ML-r2SCAN+U predicts that Mg2CrNb2O8 [P-1] has a heat of formation of -2.85 eV atom⁻¹.
ML-HSE06 with spin–orbit coupling gives In0.6875Al0.3125As/GaAs on InP(001) (remark: this method failed a lab check) a valence-band edge of the first layer above that of the second layer of -0.28 eV.
ML-HSE06 with spin-orbit coupling where it matters, over all directions gives In₅SnSb₃Te [P1] an electron effective mass m* of 0.050 mₑ.
ML-r2SCAN+rVV10 predicts that Pt(001) in contact with Ta₂B(101) (CuAl2 structure) (remark: this method failed a lab check) has a separation work of 5.68 J m-2.
ML-DFT-PBEsol gives HfNiBi [Pnma] an estimated E_gap of 0.00 eV.
ML-DFT-r2SCAN gives a dilute Pt solute in Al [Fm-3m] a solution energy relative to the elemental solute of -2.11 eV.
ML-RPBE gives the (301) surface of Sn₄Ni₅ [I4/mmm] an OH adsorption energy using the revised PBE functional of Hammer, Hansen and Nørskov of 0.14 eV.
ML-r2SCAN+rVV10 gives amorphous tin magnesium oxide (Mg/(Sn+Mg) = 0.27) (remark: a learned potential made the glass) a Young's modulus of 130 GPa.
ML-DFT-r2SCAN gives Sr₆BiGeO₂ [Pmc2₁] a heat of formation of -1.63 eV atom⁻¹.
ML-DFT-r2SCAN predicts that Sc5CaO5 [P-6m2] has an intrinsic resistivity at 300 K of 54 μΩ-cm.
ML-r2SCAN+rVV10 predicts that CsNaAgP [P2₁/m] has a hole effective mass of 1.52 mₑ.
ML-r2SCANh predicts that LiLa2AgW4O16 [C2/m] (remark: without LO-TO splitting) has a highest Γ-point phonon frequency of 952 cm^-1.
ML-DFT-HSE06 gives the point defect Hᵢ in AgGe₇AsS₁₂ [C2/c] (remark: further charges may be stable) a transition level ε(+1/0) measured from the VBM of 1.42 eV.
ML-r2SCAN and r2SCAN+rVV10 predicts that RbAuCl₄ [C2/c] has a total (electronic + ionic) dielectric constant of 4.96.
ML-r2SCAN with HSE06 band edges predicts that Sr on Ba's site in BaO [Fm-3m] (in the growth that favours it most) (remark: further charges may be stable) has a midgap formation energy of -0.01 eV.
ML-DFT-r2SCAN predicts that Sc₂Si₄O₁₁ [C2] (remark: without LO-TO splitting) has a highest Γ-point phonon frequency of 1160 cm^-1.